Estimates, from a fitted model

Table. ML-estimated highest phonon frequency ω_max [cm^-1].
H$_2$NaMn(CN)$_6$ is 2948
KNdO2 is 429
Gd$_6$BaAs$_2$H$_4$O$_{17}$ is 1632
TbYS3 is 340
Ga$_2$Sr$_3$Ge$_3$O$_{12}$ is 852
RbSeZrN (Pnma) is 630
La0.98Y0.02FeO3 is 650
Gd2MnCoS6 is 365
Tc$_2$Cs$_3$I$_9$ is 219
Cs3K2Sn7I6Br15 is 180
B$_2$Pd is 810
MgSr$_2$TeO$_6$ is 789
K$_6$H$_6$O$_7$ is 3161
Mo$_2$Cl$_7$O is 817
Ag$_2$Zn$_4$MgS$_6$ is 398
BiAs (bismuth arsenide) is 152
Ag$_{0.4}$Au$_{0.6}$C$_2$Rb is 2038
KGa0.06Hg5.61 is 142
LiB$_2$Rh is 895
Ni$_{0.95}$Pb$_{0.05}$SeO$_4$ is 935
Cs$_2$C$_2$Ag is 1753
PbBi$_2$Rb$_4$S$_2$Br$_8$ is 231
Pr0.2La0.8CuSb2 is 175
Te$_{0.89}$S$_{0.11}$ is 224
B$_2$Ir$_2$O$_7$ is 1119
NiCs$_2$F$_4$ is 466
Mg$_2$TiS$_4$ is 427
Ga$_2$KI$_7$ is 240
WTa is 184
Cs2NaMn(CSi)6 is 976
TiNa$_8$S$_6$ is 367
Zn$_{23}$Er$_6$As (Fm$\bar{3}$m) is 234